Estimates, from a fitted model

For each compound: ML-estimated coefficient of thermal conductivity [W/(m K)]; ML-estimated Debye θ [K]; ML-estimated enthalpy of formation from the elements [eV/atom]
Ba2FeGdO5, 2.21, 350, -2.9
Ga2Li2S6Si, 2.55, 330, -1.1
Pb0.57Sn0.43S, 0.50, 200, -0.52
Fe0.02In1.98O3, 10.7, 420, -1.9
BrFeO (space group Pmmn), 7.1, 240, -1.3
BiSe3Y, 0.89, 200, -1.2
MnBiPbSe3Cl, 0.58, 160, -0.66
Cu2Eu2P3Zn, 3.64, 300, -0.9
Ce0.92Sr0.08B6.2 (space group Pm-3m), 34.5, 690, -0.54
As2Cr, 6.4, 430, -0.22
O24Sb8Sn5Tl4, 2.21, 230, -1.5
In1.71Al0.19Mo6Se6 (space group P63/m), 1.99, 200, -0.47
Mn3O2Sb6 (space group P-31c), 3.47, 210, -0.60
O5WZn2, 2.76, 360, -2.0
La3Bi5S12, 0.71, 230, -1.1
MnO4Zn2, 3.31, 480, -1.9
CsYS2, 2.26, 270, -2.2
AsAuS4, 3.21, 160, -0.06
Co2CuSe2, 3.09, 250, -0.26
ordered Mg0.2Cd0.8Se, 2.88, 190, -0.9
Y3Rh6InS15, 2.79, 320, -1.1
Al0.85Ga0.15S0.99 (space group I4/mcm), 3.33, 340, -1.1
Ba0.98Eu0.02PtS3, 1.69, 200, -1.2
RhYbZr, 7.1, 190, -0.64
Ga2CuGe2O8, 4.14, 450, -1.9
Tb2MgSi2Sn4, 17.1, 250, -0.48
Dy2Lu2O21Yb2Zr6, 1.95, 490, -3.8
Cs5Hg6S9Tl, 0.312, 130, -0.74
Ag3Dy2RbSe5, 0.63, 200, -1.2
AsNiZr2, 11.7, 360, -1.0
Gd3NbO7 (space group Fm-3m), 0.98, 420, -3.6
ScAgSe2, 1.08, 220, -1.2